| Crystal | Space group | Method | Remark | Result |
|---|---|---|---|---|
| Ba2Li4Sn3Pb3 | P21/m, no. 11 | ML-r2SCAN meta-GGA | - | predicted band gap 0.00 eV |
| CuSb2S | R-3m, no. 166 | ML-r2SCAN meta-GGA | - | shear modulus G 19.5 GPa |
| cubic K2PtCl6(110)/cuprite Cu2O(111) | - | ML-r²SCAN+rVV10 with HSE06 band edges | - | band offset VBM(K2PtCl6) − VBM(Cu2O) -1.66 eV |
| bilayer of SnPO3F | - | ML-r²SCAN+rVV10 | this method failed a lab check | W_sep 0.312 J m-2 |
| R-3m Y2C(0001) on Cmcm MgTi2O5(001) | - | ML-r²SCAN+rVV10 with HSE06 band edges | this method failed a lab check | Schottky barrier Φn 0.36 eV |
| MnNiPd4Pt | Pmmm | ML-r2SCAN meta-GGA | - | ΔHf -0.21 eV per atom |
| Ga0.5625In0.4375As/Hg0.1875Zn0.5Cd0.3125Se heterostructure, coherently strained to (001)-oriented InP | - | ML-HSE06+SOC | this method failed a lab check | band offset CBM(Hg0.1875Zn0.5Cd0.3125Se) − CBM(In0.4375Ga0.5625As) 0.03 eV |
| Y2AlSe(010) surface | Cmcm, no. 63 | ML-r²SCAN+rVV10 | - | work function φ 3.14 eV |
| AgVO3 | Cm, no. 8 | ML-r2SCAN meta-GGA | without LO-TO splitting | maximum zone-center phonon frequency (no LO-TO splitting) 894 1/cm |
| TiS2F12 | Pnnm, no. 58 | ML-optB86b-vdW | - | ΔHf -2.39 eV per atom |
| crystalline AgTi–Al2O3 interface | - | ML-r2SCAN meta-GGA | a learned potential made the glass; this method failed a lab check | eWF 3.82 eV |
| CaCd on amorphous Al2O3 with 4.5 O/nm² between them | - | ML-r2SCAN meta-GGA | a learned potential made the glass; this method failed a lab check | eWF 3.57 eV |